Surrogate-model predictions (not first-principles results)

ML-r2SCAN+rVV10 and r2SCAN run on Cd4SiSn2As6 (P-1) finished: electron polaron binding = 6 meV
ML-r²SCAN run on CsNa3ScSb3P2O16 (P21/c) finished: distance to the next conduction band = 0.5 eV
ML-r2SCAN+rVV10 and r2SCAN run on SrCuCrSe3 (P21/m) finished: hole polaron mass = 1.2 m_e
ML-r2SCAN+rVV10 run on Mg15Zn5Te4P16 (P-3m1) finished: lowest plasma frequency = 0.3 eV
ML-r²SCAN run on Rb3Y2ScSe6 (Cmc21) finished: r2SCAN gap without the coupling = 2.1 eV
ML-r²SCAN run on La3Sc5O12 (Ia-3d) finished: hydrostatic bulk modulus = 136 GPa
ML-HSE06 run on SrV2O3(PO4)2 (R-3c) finished: net magnetic moment = 0.00 μB per atom
ML-r²SCAN run on Sr2CaH6 (P-62m) finished: distance to the next valence band = 0.37 eV